Estimates, from a fitted model

# ML-estimated highest phonon frequency [cm⁻¹]
KYSe2, 198
Li0.12Na1.88NiO2, 648
cadmium zinc selenide (Cd<sub>0.95</sub>Zn<sub>0.05</sub>Se), 202
KScTaAgS<sub>5</sub>, 425
barium silver antimonide (BaAg<sub>4</sub>Sb<sub>2</sub>), 150
Li<sub>2</sub>Ge<sub>2</sub>O<sub>3</sub>, 744
Na<sub>2</sub>Nb<sub>2</sub>Pt intermetallic, 311
europium oxide fluoride, 453
TiBr2O7, 902
cerium manganese lead oxide (Ce<sub>2</sub>Mn<sub>5</sub>Pb<sub>3</sub>O<sub>16</sub>), 677
copper sulfide (Cu<sub>3</sub>S<sub>2</sub>), 337
Br2C6FeH4Si2, 2873
LuH1.96N0.019O0.001, 1248
Ag2SiF6, 777
barium strontium molybdenum oxide (Ba<sub>2</sub>SrMoO<sub>6</sub>), 798
CsTa₄Cl₁₁, 396
Ca3Ga2C3O12, 1421
Sr(HO)<sub>2</sub>, 3942
Mn0.35Fe0.65CO3, 1453
BaZr0.6Y0.4O2.95, 745
vanadium niobium oxide (V<sub>1.4</sub>Nb<sub>0.6</sub>O<sub>5</sub>), 1009
tantalum thallium oxide (Ta<sub>2</sub>Tl<sub>4</sub>O<sub>11</sub>), 796
cubic SiC<sub>0.995</sub>As<sub>0.005</sub> (No. 216), 833
AgBiCl6Rb2 (Fm-3m), 278